Estimates for ideal, clean interfaces

At the ML-r2SCAN+rVV10 level, a TaN (10-10) (P-62m)/Ag (110) stack shows a work of separation of 2.56 J/m².
According to ML-r2SCAN+rVV10, a ScPt3 (111)/LiO (10-12) stack (remark: this method failed a lab check: work of separation) has a work of separation of 2.29 J/m².
According to ML-r2SCAN+rVV10, Im-3m Cr(100) on Pmn21 Cu2ZnSiS4(010) (remark: this method failed a lab check: work of separation) has a work of separation of 1.45 J/m².
According to ML-r2SCAN+rVV10, a SrTl (110)/BeSe (110) stack (remark: this method failed a lab check: work of separation) has a work of separation of 0.69 J/m².
According to ML-r2SCAN+rVV10, a CdTe (100)/MgBr2 (0001) stack has a work of separation of 0.18 J/m².
At the ML-r2SCAN+rVV10 level, a BaH2 (001)/BPO4 (100) stack shows a work of separation of 0.72 J/m².
According to ML-r2SCAN+rVV10, P6/mmm LaGa2(10-12) on Pm-3m VTc(110) has a work of separation of 3.28 J/m².
At the ML-r2SCAN+rVV10 level, an YNiSb (110)/CaF2 (110) stack shows a work of separation of 0.88 J/m².
At the ML-r2SCAN+rVV10 level, an Au (111)/PtGe (001) stack shows a work of separation of 1.97 J/m².
At the ML-r2SCAN+rVV10 level, a MoN (11-20)/Al (111) stack shows a work of separation of 3.28 J/m².
At the ML-r2SCAN+rVV10 level, a HfS2 (0001)/CaMg2Sb2 (0001) stack shows a work of separation of 0.52 J/m².
According to ML-r2SCAN+rVV10, Fm-3m SnF3(100) on P63/mmc BaAgP(10-10) has a work of separation of 0.85 J/m².
At the ML-r2SCAN+rVV10 level, Fm-3m InTe(110) on P42/mnm SnO2(101) (remark: this method failed a lab check: work of separation) shows a work of separation of 1 J/m².
At the ML-r2SCAN+rVV10 level, a hexagonal GaN (10-10)/Ba2ZrS4 (001) stack shows a work of separation of 1.38 J/m².
At the ML-r2SCAN+rVV10 level, Fd-3m HfW2(110) on Pnnm Zr2Se(100) shows a work of separation of 2.88 J/m².
According to ML-r2SCAN+rVV10, a Cu3Ge (001)/Pd7Se2 (001) stack has a work of separation of 2.52 J/m².